Output of a DFT surrogate for real and hypothetical materials (not simulated directly):

When YMgGaO4 [Cmme, orthorhombic] is calculated with ML-DFT-r2SCAN, the CBM effective mass is 0.41 m0.

When Pb3(B3O7)(IO3) [Pnma, orthorhombic] is calculated with ML-DFT-r2SCAN, the CBM effective mass is 1.22 m0.

When Mg2ZnCdNi6O16 [R3c, rhombohedral] is calculated with ML-r²SCAN+U, the CBM effective mass is 1.73 m0.

We ran ML-HSE06 with spin-orbit coupling where it matters, over all directions on Ba2Zn5WO9 [P21/m, monoclinic] (carriers: both) and found that its CBM effective mass is 0.60 m0.

We ran ML-DFT-r2SCAN on Dy2Y2SeO3F4 [P63/m, hexagonal] and found that its CBM effective mass is 1.59 m0.

We ran ML-DFT-r2SCAN on Ba3MgTaNbO9 [Cmmm, orthorhombic] and found that its CBM effective mass is 0.94 m0.

We ran ML-DFT-r2SCAN on LiB5O2N4 [P-4m2, tetragonal] and found that its CBM effective mass is 0.57 m0.

We ran ML-DFT-r2SCAN on NaSnP [Pnma, orthorhombic] and found that its CBM effective mass is 0.36 m0.

We ran ML-DFT-r2SCAN on KAg2CuF5 [Immm, orthorhombic] and found that its CBM effective mass is 2.30 m0.

We ran ML-DFT-r2SCAN on Pb5O4Br2 [P312] and found that its CBM effective mass is 0.52 m0.

When SrTaO2N [Ima2] is calculated with ML-DFT-r2SCAN, the CBM effective mass is 0.50 m0.

We ran ML-r²SCAN, without spin-orbit coupling, over all directions on Mg2Lu3N3H4 [I4/mmm] and found that its CBM effective mass is 0.40 m0.

We ran ML-DFT-r2SCAN on I2Pd(NO2)4 [P21/c, monoclinic] and found that its CBM effective mass is 5.8 m0.

We ran ML-r²SCAN+U on RbGdPtO3 [P21/m] and found that its CBM effective mass is 0.78 m0.

We ran ML-r²SCAN+rVV10 on Li2AgVS4 [P-42m, tetragonal] and found that its CBM effective mass is 4.3 m0.

We ran ML-r²SCAN+rVV10 on Te6MoW3Se2Br6Cl2 [P-42m, tetragonal] and found that its CBM effective mass is 1.06 m0.

We ran ML-DFT-r2SCAN on MgAl4As4S [R3m, rhombohedral] and found that its CBM effective mass is 0.38 m0.

When K8Rb4Fe3O9 [P-1, triclinic] is calculated with ML-r²SCAN+U+rVV10, the CBM effective mass is 0.54 m0.

We ran ML-r²SCAN+rVV10 on CdC10N2H8Cl2 [Cmmm, orthorhombic] and found that its CBM effective mass is 3.1 m0.

When Na2LiMn3V3O12 [P2/m, monoclinic] is calculated with ML-r²SCAN+U, the CBM effective mass is 9.4 m0.

When K2Al2Te3S [C2, monoclinic] is calculated with ML-r²SCAN+rVV10, the CBM effective mass is 0.43 m0.

We ran ML-DFT-r2SCAN on Zr3Pt3Sn4 [I-43d, cubic] and found that its CBM effective mass is 0.80 m0.

When YOI [Pmn21, orthorhombic] is calculated with ML-r²SCAN+rVV10, the CBM effective mass is 1.47 m0.

We ran ML-r²SCAN+rVV10 on Fr2Rb5Br3O2 [I4/mmm, tetragonal] and found that its CBM effective mass is 0.37 m0.